ML-DFT (r2SCAN) predicts that La2TeO6 (lanthanum orthotellurate) [P212121, No. 19] has a hydrostatic bulk modulus of 114 GPa.